Output of a DFT surrogate for possibly hypothetical materials (not simulated directly).

| Formula | Space group | System | Theory | Remark | Ionization energy [eV] |
|---|---|---|---|---|---|
| sodium yttrium beryllium telluride (NaYBe2Te4) | P-3m1, no. 164 | (01-12) slab | ML-r²SCAN+rVV10 | - | 5.0 |
| zirconium titanate (ZrTiO4) | I41/amd, no. 141 | (112) slab | ML-r2SCAN | - | 7.6 |
| molybdenum trioxide (MoO3) | Pnma, no. 62 | (100) slab | ML-r²SCAN+U | - | 8.8 |
| Zn2Sr7Sb2Te6(01-15) | P-3m1, no. 164 | - | ML-r²SCAN+rVV10 | - | 4.0 |
| Zn2SiS2(11-20) | R3m, no. 160 | - | ML-r2SCAN | - | 5.4 |
| Ag2Ca(CO3)2 | R-3 | (11-20) surface | ML-r2SCAN | - | 5.5 |
| AgC3ON3 | Pbca | (001) surface | ML-r2SCAN | - | 6.3 |
| magnesium scandium telluride (Mg2Sc2Te5) | P-1, no. 2 | (023) slab | ML-r2SCAN | - | 5.4 |
| CsAs4O6Br(10-13) | P6/mmm, no. 191 | - | ML-r²SCAN+rVV10 | - | 5.7 |
| BaSiTeO6(2-1-12) | P312, no. 149 | - | ML-r2SCAN | - | 6.3 |
| magnesium manganese sulfide (Mg6MnS8) | Fm-3m, no. 225 | (211) slab | ML-r2SCAN | - | 5.6 |
| Hg3Te2I2(010) | Cmm2, no. 35 | - | ML-r²SCAN+rVV10 | - | 5.9 |
| Tb2HfS5 | Pnma | (112) surface | ML-r²SCAN+rVV10 | 4f levels left out | 5.9 |
| LaCuBr4 | P4/nbm | (001) surface | ML-r²SCAN+D4 | - | 6.2 |
| MgInGaS4 | I-4 | (100) surface | ML-r²SCAN+rVV10 | - | 6.7 |
| Lu2CS(0001) | P-3m1, no. 164 | - | ML-r²SCAN+rVV10 | - | 5.6 |
| Sr5In2O8 | I4/mmm | (101) surface | ML-r²SCAN+U | - | 4.5 |
| C8H6S2(100) | P21/c, no. 14 | - | ML-r²SCAN+rVV10 | - | 4.9 |
| PuVN3 | C2/c | (22-1) surface | ML-r2SCAN | - | 4.7 |
| sodium silver hafnium oxide (NaAgHfO3) | P212121, no. 19 | (120) slab | ML-r2SCAN | - | 4.9 |
| YTa3W2MoO12 | P21/m | (010) surface | ML-r²SCAN+rVV10 | - | 4.0 |
| calcium silver vanadium oxide (CaAgVO4) | P21/m, no. 11 | (10-1) slab | ML-r²SCAN+D4 | - | 6.3 |
| Tl2SrTiS4 | I-42m | (102) surface | ML-r²SCAN+rVV10 | - | 5.3 |
| rubidium scandium sulfide (RbScS2) | R-3m, no. 166 | (0001) slab | ML-r²SCAN+rVV10 | - | 1.6 |